Approximate values from a learned model (not first-principles results)

- La3Ag2Ga7 (space group R-3m): ML-r²SCAN unscreened plasma energy of free electrons 3.69 eV
- Ba6PtCu (space group Amm2): ML-r²SCAN rms Fermi velocity 2.59 ×10⁵ m/s
- C10As18Sb2O8Zn (space group P21/c): ML-r2SCAN+rVV10 hole mass (along c) 1.50 m_e
- GdAgS2 (space group P41212): ML-r²SCAN strongest infrared line's intensity 446 km/mol
- Th3Ti5N8 (space group I-4m2): ML-r²SCAN elastic constant (C33) 392 GPa
- Rh2ZrGa (space group I4/mmm): ML-r²SCAN least unscreened plasma energy over polarisations 1.88 eV
- In3SbS3 (space group Cm): ML-r²SCAN volume 28.7 Å³/atom
- Ca5SrV6 (space group Immm): ML-r²SCAN interband ε2 (0.75 eV) 31.6
- ZnGaAl (space group I4mm): ML-r²SCAN plasmonic quality −ε1/ε2 at 633 nm 1.61
- Cd(BCl4)I (space group C2/m): ML-r2SCAN + spin-orbit coupling valence spin splitting 0.00 meV
- DyRuSi2 (space group P4mm): ML-r²SCAN elastic constant (C13) 90 GPa
- Ti2Mn (space group I4/mmm): ML-r²SCAN daylight through a 10 nm film 14.3 %
- RaAg6F8 (space group R-3): ML-r2SCAN shifted to the HSE06 gap onset of direct absorption at 10 per μm 4.15 eV
- CdZn2BeTe4 (space group I-42m), interstitial H: ML-r2SCAN+rVV10, against HSE06's band edges defect's deepest level, from the nearer band edge 0.94 eV
- SmSiIn (space group P-62m): ML-r²SCAN lowest plasmon 13.9 eV
- Sc3ZrS2 (space group Immm): ML-r²SCAN interband ε2 (0.5 eV) 41.2